Mn6Ga2In5Sn intermetallic [P4/nmm] by ML-r²SCAN -> site magnetic moment (max.) 4 Bohr magnetons